According to ML-r2SCAN, Sr₅Ga₄FeAg₂ (P2/c) has an E_form of -0.30 eV atom⁻¹.
According to ML-r2SCAN, Ca₆In₄Ag₅Rh (C2/m) has an estimated bandgap of 0.00 eV.